Machine-learning estimates, not calculations

Formula, Functional, Remark, Interfacial work of separation [J m-2]
yttrium dihydride (111) (Fm-3m) on a FeAl6(001) (Cmcm) substrate, ML-predicted r2SCAN+rVV10, -, 1.72
Li2CeP2(0001) (P-3m1) on a RuGa2(010) (Fddd) substrate, ML-predicted r2SCAN+rVV10, -, 1.39
aluminum(100) (Fm-3m) on a tantalum dioxide (101) (P42/mnm) substrate, ML-predicted r2SCAN+rVV10, -, 1.81
Zr3Ge(100) (P42/n) on a niobium arsenide (001) (I41md) substrate, ML-predicted r2SCAN+rVV10, -, 3.79
copper(001)/FeB-structured hafnium monosilicide (210), ML-predicted r2SCAN+rVV10, "this method has passed no lab check, and failed one on pairs that react", 3.21
Ru5Si3(010) (Pbam) on a Ta2Ni(101) (I4/mcm) substrate, ML-predicted r2SCAN+rVV10, -, 5.52
scandium(0001)/Co2Si-structured dinickel silicide (210), ML-predicted r2SCAN+rVV10, "this method has passed no lab check, and failed one on pairs that react", 3.74
LaPb3(100) (Pm-3m) on a magnesium cyanamide (01-12) (R-3m) substrate, ML-predicted r2SCAN+rVV10, this method failed a lab check: work of separation, 0.83
P4/mbm Ta3B2(111) on Cmcm TaB(010), ML-predicted r2SCAN+rVV10, -, 5.65
zirconium tritelluride (001) (P21/m) on a nickel monoboride (010) (Cmcm) substrate, ML-predicted r2SCAN+rVV10, -, 1.06
Al(111) on Ta2C(0001) (anti-CdI2 structure), ML-predicted r2SCAN+rVV10, "this method has passed no lab check, and failed one on pairs that react", 4.05
IrGe4(10-10) (P3121) on a cobalt(10-10) (P63/mmc) substrate, ML-predicted r2SCAN+rVV10, -, 3.11